Estimates for ideal, clean interfaces

Compound & Method & Remark & Result \\
\hline
Cs$_{2}$Se$_{3}$(010) (Cmc2$_{1}$) on CoAl$_{2}$O$_{4}$(100) (Fd$\bar{3}$m) & ML-estimated r2SCAN+rVV10 & - & work of interfacial separation 0.93 J m⁻² \\
Ti$_{5}$Al$_{2}$C$_{3}$(0001) (R$\bar{3}$m) on Rh$_{2}$P(100) (Fm$\bar{3}$m) & ML-estimated r2SCAN+rVV10 & - & work of interfacial separation 5.56 J m⁻² \\
FeNi(100) (P4/mmm) on PtGe$_{2}$(101) (Pnnm) & ML-estimated r2SCAN+rVV10 & - & work of interfacial separation 2.76 J m⁻² \\
Co$_{2}$Si(100) (Pnma) on Cu$_{2}$CdSiTe$_{4}$(110) (I$\bar{4}$2m) & ML-estimated r2SCAN+rVV10 & this method failed a lab check: work of separation & work of interfacial separation 1.97 J m⁻² \\
Ni$_{2}$Si(001) (Pnma) on Re(0001) (P6$_{3}$/mmc) & ML-estimated r2SCAN+rVV10 & - & work of interfacial separation 4.69 J m⁻² \\
Sr$_{3}$SnO(110) (Pm$\bar{3}$m) on PdS(101) (P4$_{2}$/m) & ML-estimated r2SCAN+rVV10 & this method failed a lab check: work of separation & work of interfacial separation 2.08 J m⁻² \\
Ag(111) on CaF2(110) (fluorite structure) & ML-estimated r2SCAN+rVV10 & this method failed a lab check: a work of adhesion's change between two substrates & work of separation (WoS) 0.48 J m⁻² \\
Nd$_{2}$O$_{3}$(01$\bar{1}$1) (P$\bar{3}$m1) on ZnS(111)A (F$\bar{4}$3m) & ML-estimated r2SCAN+rVV10 & - & work of interfacial separation 1.07 J m⁻² \\
Cu(110) (Fm$\bar{3}$m) on In$_{2}$Ge$_{2}$O$_{7}$(010) (C2/m) & ML-estimated r2SCAN+rVV10 & this method failed a lab check: work of separation & work of interfacial separation 1.72 J m⁻² \\
Cu$_{3}$TaTe$_{4}$(100) (P$\bar{4}$3m) on ScF$_{3}$(110) (Pm$\bar{3}$m) & ML-estimated r2SCAN+rVV10 & - & work of interfacial separation 0.34 J m⁻² \\
Pb(001)/corundum-type In$_{2}$O$_{3}$(0001) stack & ML-estimated r2SCAN+rVV10 & this method failed a lab check: a work of adhesion's change between two substrates & work of separation (WoS) 1.01 J m⁻² \\
K$_{2}$PdCl$_{4}$(001) (P4/mmm) on Ba$_{2}$ZnSb$_{2}$(010) (Ibam) & ML-estimated r2SCAN+rVV10 & - & work of interfacial separation 0.47 J m⁻² \\
Fm-3m HgPo(100) on I4/mmm PbF4(001) & ML-estimated r2SCAN+rVV10 & this method failed a lab check: work of separation & work of interfacial separation 0.75 J m⁻² \\
Si$_{2}$N$_{2}$O(110) (Cmc2$_{1}$) on FeP$_{2}$(010) (Pnnm) & ML-estimated r2SCAN+rVV10 & - & work of interfacial separation 2.16 J m⁻² \\
Cr$_{3}$C(001) (Pnma) on Hf$_{2}$S(10$\bar{1}$2) (P6$_{3}$/mmc) & ML-estimated r2SCAN+rVV10 & - & work of interfacial separation 4.04 J m⁻² \\
Mo$_{3}$B$_{2}$(201) (P4/mbm) on NdSe(100) (Fm$\bar{3}$m) & ML-estimated r2SCAN+rVV10 & - & work of interfacial separation 2.17 J m⁻² \\
BN(111)B (F$\bar{4}$3m) on MgMoN$_{2}$(10$\bar{1}$0) (P6$_{3}$/mmc) & ML-estimated r2SCAN+rVV10 & - & work of interfacial separation 1.93 J m⁻² \\
W$_{2}$B(101) (I4/mcm) on MgF$_{2}$(110) (P4$_{2}$/mnm) & ML-estimated r2SCAN+rVV10 & this method failed a lab check: work of separation & work of interfacial separation 0.89 J m⁻² \\
CuPd(110)/Nb-terminated NbB$_{2}$(0001) stack & ML-estimated r2SCAN+rVV10 & this method has passed no lab check, and failed one on pairs that react & work of separation (WoS) 4.76 J m⁻² \\
P63/mmc Tm(0001) on Fm-3m GeTe(100) & ML-estimated r2SCAN+rVV10 & this method failed a lab check: work of separation & work of interfacial separation 2.51 J m⁻² \\
FePt(101) (P4/mmm) on InTe(100) (Fm$\bar{3}$m) & ML-estimated r2SCAN+rVV10 & - & work of interfacial separation 1.41 J m⁻² \\
FePt(100) (P4/mmm) on HfB$_{12}$(100) (Fm$\bar{3}$m) & ML-estimated r2SCAN+rVV10 & - & work of interfacial separation 4.66 J m⁻² \\
Zr$_{2}$InN(0001) (P6$_{3}$/mmc) on HfIr$_{3}$(100) (Pm$\bar{3}$m) & ML-estimated r2SCAN+rVV10 & - & work of interfacial separation 6.49 J m⁻² \\
BaNbO$_{3}$(100) (Pm$\bar{3}$m) on K$_{2}$PtS$_{2}$(001) (Immm) & ML-estimated r2SCAN+rVV10 & this method failed a lab check: work of separation & work of interfacial separation 0.46 J m⁻² \\
TaS$_{2}$(0001) (P6$_{3}$/mmc) on FeSe$_{2}$(101) (Pnnm) & ML-estimated r2SCAN+rVV10 & this method failed a lab check: work of separation & work of interfacial separation 0.43 J m⁻² \\
Gd$_{2}$BiO$_{2}$(103) (I4/mmm) on Ba$_{2}$BiSbO$_{6}$(11$\bar{2}$0) (R$\bar{3}$) & ML-estimated r2SCAN+rVV10 & this method failed a lab check: work of separation & work of interfacial separation 1.33 J m⁻² \\
R-3m As(0001) on Imm2 Cu2SnTe3(101) & ML-estimated r2SCAN+rVV10 & - & work of interfacial separation 0.51 J m⁻² \\
MgSiAs$_{2}$(101) (I$\bar{4}$2d) on CsF(110) (Fm$\bar{3}$m) & ML-estimated r2SCAN+rVV10 & - & work of interfacial separation 0.86 J m⁻² \\
HfN(100) (Fm$\bar{3}$m) on WS$_{2}$(0001) (P6$_{3}$/mmc) & ML-estimated r2SCAN+rVV10 & this method failed a lab check: work of separation & work of interfacial separation 1.06 J m⁻² \\
TiSe$_{2}$(0001) (P$\bar{3}$m1) on Ti$_{2}$C(111) (Fd$\bar{3}$m) & ML-estimated r2SCAN+rVV10 & - & work of interfacial separation 3.18 J m⁻² \\
GaS(0001) (P6$_{3}$/mmc) on FeAs$_{2}$(001) (Pnnm) & ML-estimated r2SCAN+rVV10 & - & work of interfacial separation 0.67 J m⁻² \\
Au(111)/Mo$_{5}$Si$_{3}$(101) stack & ML-estimated r2SCAN+rVV10 & this method has passed no lab check, and failed one on pairs that react & work of separation (WoS) 2.74 J m⁻² \\